Values estimated by a neural network for possibly hypothetical materials (not first-principles results):

melt-quenched amorphous Se0.75Sb0.25 by ML-r²SCAN+rVV10 (remark: a learned potential made the glass) -> formation energy -0.1 eV per atom
tetragonal Li6N4W (space group P42/nmc) by ML-DFT-HSE06 -> electronic contribution to the dielectric constant 4.3
rhombohedral B5Sc3Tl (space group R-3m) by ML-r²SCAN, quasi-harmonic to first order -> r²SCAN orientation-averaged coefficient of linear thermal expansion at 300 K 9 10⁻⁶/K
triclinic Ba12O36RhSb6Sr5 (space group P-1) by ML-DFT-HSE06 -> ΔH_f -2.3 eV per atom
MgPt2Rh (space group P4/mmm), neutral Pt vacancy, Pt-rich by ML-DFT-r2SCAN -> formation energy 1.9 eV
rhombohedral Pt2RbSe3 (space group R-3m), P_Se by ML-DFT-HSE06 (remark: further charges may be stable) -> trap level E_t − E_v (+1/0) 0.4 eV
monoclinic HfS3 (space group P21/m), As_S by ML-DD-RSH-CAM (remark: further charges may be stable) -> trap level E_t − E_v (+1/0) 1.3 eV
melt-quenched amorphous Zr0.59La0.27Ti0.14O1.865 by ML-r²SCAN+rVV10 (remark: a learned potential made the glass) -> formation energy -3.7 eV per atom
GaSe monolayer/TiN (100) by ML-r²SCAN+rVV10 -> unrelaxed interfacial cleavage energy 0.6 J m-2
trigonal O9SrTeW2 (space group P-3), Te_W by ML-r²SCAN with HSE06 band edges (remark: further charges may be stable) -> trap level E_t − E_v (+1/0) 1.1 eV
interface of InP with Cd0.375Mg0.625S0.3125Se0.6875, (001) orientation, at the in-plane lattice constant of Al0.5625Ga0.4375As by ML-HSE06 with spin–orbit coupling (remark: this method failed a lab check) -> VBM of InP relative to Cd0.375Mg0.625S0.3125Se0.6875 1.1 eV
Na2MnNpSe4 (space group P2/m) by ML-DFT-HSE06 -> electronic contribution to the dielectric constant 6.2
monoclinic Hf2NbSe5 (space group C2/m) by ML-r²SCAN+rVV10 -> estimated VBM–CBM gap 0.0 eV
chalcopyrite As2GeMg, Mn_Mg by ML-DFT-HSE06 (remark: further charges may be stable) -> trap level E_t − E_v (+1/0) 0.0 eV
amorphous Si56Sn44 oxide by ML-r²SCAN+rVV10 (remark: a learned potential made the glass) -> formation energy -2.4 eV per atom
amorphous Ge48In15Se37 by ML-r²SCAN+rVV10 (remark: a learned potential made the glass) -> density ρ 5.3 g/cm^3
interface of InAs with GaAs0.6875Sb0.3125, (001) orientation, at the in-plane lattice constant of In0.625Ga0.375As0.375P0.625 by ML-HSE06 with spin–orbit coupling (remark: this method failed a lab check) -> CBM of GaAs0.6875Sb0.3125 relative to InAs 0.6 eV
monoclinic O4OsY (space group P2/c) by ML-DFT-r2SCAN -> static dielectric constant κ 21
monoclinic Bi4Nb5Pd (space group Pm) by ML-DFT-r2SCAN -> ΔH_f -0.1 eV per atom
crystalline PdRe on top of a-SiO2 by ML-DFT-r2SCAN (remark: a learned potential made the glass; this method failed a lab check) -> effective work function 4.6 eV
6H-SiC (0001)/HfNi2Ga interface by ML-DFT-r2SCAN -> interfacial energy γ 1.5 J m-2
Ru in the Au matrix (T = 900 K) by ML-DFT-r2SCAN -> ΔG_seg (bulk → GB) -0.1 eV
BP (001)/ScGa interface by ML-r²SCAN with HSE06 band edges (remark: this method failed a lab check) -> Schottky barrier height for electrons 0.8 eV
orthorhombic Be3MgS4 (space group Pmn21) by ML-r²SCAN+rVV10, without spin-orbit coupling, over all directions -> conduction-band effective mass 0.5 m_e